At the ML-DFT-r2SCAN level, monoclinic KRbSrBeH3F3 (No. 12) shows an enthalpy of formation of -2.0 eV/atom.
According to ML-DFT-r2SCAN, rhombohedral RbTl(SeO4)2 (No. 148) has an enthalpy of formation of -1.0 eV/atom.